Machine-learning estimates, not calculations

At the estimated HSE06 level, the Sr_Hf substitutional defect directly beside Al at a site normally held by Hf in HfO2 (Pca21) shows a binding energy of the complex formed via Al_Hf(-1) + Sr_Hf(0) → Al_Hf–Sr_Hf(-1) of 1.49 eV.
At the ML-predicted HSE06 level, an extra, interstitial Li atom beside an As atom occupying a Si site in 4H-SiC (P63mc) shows a binding energy associated with As_Si(+1) + Li_i(-1) → As_Si–Li_i(0) of 0.98 eV.
At the ML-HSE06 level, the La_Al-Re_Al pair in α-Al2O3 (R-3c) shows a complex binding energy for total charge +4 of 0.36 eV.
According to ML-predicted HSE06, a tin atom occupying a gallium site paired with an extra, interstitial lithium atom in ZB GaAs has a binding energy for Sn_Ga(+1) + Li_i(+1) + 2 e⁻ → Sn_Ga–Li_i(0) of -0.05 eV.
According to ML-HSE06, a nearest-neighbor pair of a Na interstitial and Hf substituting for Ga in hexagonal GaN has a binding energy for E_F pinned at mid-gap of -0.38 eV.